Estimates, from a fitted model

Columns: ML-estimated unit-cell parameter c [nm]; ML-estimated melting temperature [K]
rhombohedral LiGdS₂ (R3̄m, No. 166) = 1.764 1766
tetragonal Eu₁.₄Sr₀.₈Hg₀.₈Mn₁.₉Fe₀.₁O₇ (I4/mmm, No. 139) = 1.556 1647
P4/nmm SbSiTi = 0.904 1619
tetragonal YbPd₂Sb₂ (I4/mmm, No. 139) = 1.129 1422
hexagonal GdRh₃ (P6₃/mmc, No. 194) = 1.172 1815
R-3 Dy7FeAl12 = 0.886 1503
rhombohedral erbium oxyfluoride (ErOF) (R3̄m, No. 166) = 1.846 2374
tetragonal Sr₂BFe₃O₈ (P4/mmm, No. 123) = 0.648 1593